Estimates, from a fitted model

Columns: ML-estimated ΔH_f [eV/atom]; ML-estimated highest phonon frequency ω_max [cm⁻¹]; ML-estimated Debye temperature θ_D [kelvins]; ML-estimated volume per atom [Å³]; ML-estimated bulk modulus B [GPa]
Rb2PdBr2Cl4: -1.3 336 151 28 14.7
HoBrO (P4/nmm): -3.3 519 236 19.8 47.4
NaSiK2: -0.07 271 204 37 13.0
CoH₃: 0.09 1665 644 5.8 97
CrAs2: -0.22 319 431 16.1 121
CdLiN: -0.21 424 429 11.9 100
OsZn: 0.02 236 355 13.9 224
K₁.₉₂Tl₀.₀₈Se: -1.3 149 186 37 18.3
Be2Tl6Zn2S13: -0.52 618 197 23 37.4
ErLiRb₂Cl₆: -2.4 295 205 27 22.9
CdN: 0.41 664 291 14.4 101
Rh₈W: -0.11 246 443 13.9 279
MoMn₂: -0.05 325 441 13.0 193
PdNiV₂: -0.18 280 388 13.2 186
AgScTe₂As₂F₁₄: -2.3 671 194 17.0 19.2
In₄Y₃Sb₄As₃: -0.69 210 227 27 62